Estimated by a model fitted to DFT

[ML-r²SCAN+rVV10] hexagonal BN(0001) deposited on Xe(111): work of separation = 0.17 J m-2
[ML-r²SCAN+rVV10] TaB(010) deposited on Rb2PtCl6(100) (remark: this method failed a lab check: work of separation): work of separation = 0.78 J m-2